# A fitted model's guesses for possibly hypothetical materials (not simulated directly)

According to ML-r²SCAN+rVV10, BaGaAlS4 (P4/nbm) (at 300 K) has a heat-capacity-weighted anharmonic phonon linewidth as a percentage of frequency of 1.52.